Er3Au2Ag3 [P-62m, #189] by ML-GGA-PBEsol → resistivity ρ at 300 K 29.6 μΩ cm
Ra3Ca2Y9Ge4S6 [Imm2] by ML-r²SCAN → resistivity ρ at 300 K 88 μΩ cm
LaSn [Cmcm, #63] by ML-r²SCAN → resistivity ρ at 300 K 55 μΩ cm
MgPt9Zn2 [P4/mmm, #123] by ML-r²SCAN → resistivity ρ at 300 K 19.0 μΩ cm
Y3TiMnGe6Pt2 [Fm-3m, #225] by ML-GGA-PBEsol → resistivity ρ at 300 K 103 μΩ cm
Ni8PdCu [P4/m, #83] by ML-r²SCAN → resistivity ρ at 300 K 3.57 μΩ cm
Ca5MgGa2Si2Ni [P21/m, #11] by ML-r²SCAN → resistivity ρ at 300 K 82 μΩ cm
LaNi7Pt56 [Fm-3m] by ML-PBEsol+SOC → resistivity ρ at 300 K 32.0 μΩ cm